Surrogate-model predictions

monoclinic HfO2, Li substituting for Hf as a nearest neighbour of Na occupying one Hf site by ML-predicted HSE06 -> binding energy of the -1 complex 1.42 eV
diamond, one N atom in place of a host C atom as a nearest neighbour of an extra N atom between lattice sites by ML-estimated HSE06 -> binding energy (positive if they attract) (N_C(+1) + N_i(0) → N_C–N_i(+1)) 1.79 eV
zinc-blende GaSb, Te_Sb substitutional defect as a nearest neighbour of interstitial Li by estimated HSE06 -> fixed-charge binding energy for Te_Sb(+1) + Li_i(+1) → Te_Sb–Li_i(+2) -0.28 eV
wurtzite GaN, one Si atom in place of a host Ga atom adjacent to the Se_N substitutional defect by surrogate HSE06 -> equilibrium binding energy at mid-gap -0.77 eV
4H-SiC (P63mc), one Ga atom in place of a host Si atom paired with Ti on the C sublattice at nearest-neighbour distance by ML-estimated HSE06 -> binding energy of the 0 complex 1.06 eV
bulk 2H-MoS2, Ge_Mo-Mg_Mo complex by ML-predicted HSE06 -> energy released by the reaction Ge_Mo(0) + Mg_Mo(-1) → Ge_Mo–Mg_Mo(-1) 0.6 eV
monoclinic ZrO2, 1NN complex of substitutional P on the Zr site with substitutional Ca on the Zr site by ML-predicted HSE06 -> binding energy of the neutral pair 3.79 eV
beta-Ga2O3 (C2/m), silicon in place of one oxygen atom next to interstitial chlorine by ML-predicted HSE06 -> binding energy (positive if they attract) (Si_O(+4) + Cl_i(+1) → Si_O–Cl_i(+5)) -0.33 eV